Formula  Symmetry  Method  Result
Co2MoO6V  #146  ML-r2SCAN+U  volume dependence of the magnetic moment, ∂ln m/∂ln V 0.2
In3NiO11PdZn3  #2  ML-r2SCAN meta-GGA  maximum ωLO(Γ) 652 cm⁻¹
CsHf4Te5  #12  ML-r2SCAN+rVV10  reflectance dip wavelength 444 nm
CsGeS3Y  #11  ML-r2SCAN+rVV10 shifted to the HSE06 gap  direct-transition absorption onset at α = 1 × 10⁴ cm⁻¹ 1.9 eV
AgNaSe  #129  ML-r2SCAN meta-GGA  hole effective mass along [001] 1.9 m0
NaFe3BrClO4  Amm2  ML-r2SCAN shifted to the HSE06 gap + SOC  refractive index at 589 nm for light polarized along c 2.1
C2H7NO2S  #139  ML-r2SCAN shifted to the HSE06 gap  Abbe value 66
AgF4  #43  ML-r2SCAN and HSE06  largest longitudinal piezoelectric charge coefficient 6 pC/N